# Learned estimates of DFT results for materials that may not exist

| Formula | Symmetry | Theory | Remark | ω_max(Γ) [cm-1] |
|---|---|---|---|---|
| Be2ZnSn2Sb3P3 | R-3m | ML-r2SCAN | without LO-TO splitting | 589 |
| SrCa7La7YGe10O13 | Pmm2 | ML-r2SCAN | without LO-TO splitting | 525 |
| SrGe7P12 | R-3 | ML-r2SCAN | without LO-TO splitting | 436 |
| Al3AsTe3 | C2221 | ML-r2SCAN | without LO-TO splitting | 381 |
| AgZnPS4 | Pna2_1 | ML-r2SCAN | without LO-TO splitting | 547 |
| SrBe3O4 | P-62c | ML-HSE06 | without LO-TO splitting | 1046 |
| Al4Te11As2S2 | R3 | ML-r2SCAN | without LO-TO splitting | 436 |
| Tl2Ta2O7 | Imma | ML-HSE06 | without LO-TO splitting | 879 |